Calculated results with some random noise added

approximate HSE06 gives a Hf$_{\mathrm{Si}}$-P$_{\mathrm{Si}}$ pair in low quartz (silicon dioxide) a binding energy (positive if they attract) (between neutral defects) of 0.51 eV.
approximate HSE06 predicts that an Au$_{\mathrm{Si}}$-Sn$_{\mathrm{Si}}$ pair in Si (silicon) has a transition level above valence band (+1/0) of 0.23 eV.